Calculated results with some random noise added

formula & system & functional & remark & result \\
\hline
c-Si & Se$_{\mathrm{Si}}$–V$_{\mathrm{Si}}$ center & approximate HSE06 & - & binding energy (neutral defects, positive if bound) 3.05 eV \\
fcc Ir & vacancy-mediated ruthenium diffusion on the iridium sublattice & approximate r2SCAN & - & three-dimensional migration energy 2.22 eV \\
4H-SiC & Mg$_{\mathrm{Si}}$–F$_{\mathrm{i}}$ center & approximate HSE06 & - & binding energy ((Mg$_{\mathrm{Si}}$-F$_{\mathrm{i}}$)$^{-1}$ from Mg$_{\mathrm{Si}}^{-2}$ + F$_{\mathrm{i}}^{+1}$, positive if bound) 2.2 eV \\
β-Ga$_{2}$O$_{3}$ & migration of the tungsten interstitial, net charge +6 & approximate HSE06 & r2SCAN's barrier changed by +0.30 eV from the smaller supercell to the larger, so it may not be converged in the cell's size; The r2SCAN search in 90 sites also met a path whose top is at only about 1.7 eV & migration energy along [0 1 0] 2.32 eV \\